These calculated values have been blurred a little, so none is exact

- HfO2 (space group Pca21), Al_Hf-Sc_Hf complex: approximate HSE06 energy gain upon Al_Hf(-1) + Sc_Hf(-1) → Al_Hf–Sc_Hf(-2) 0.16 eV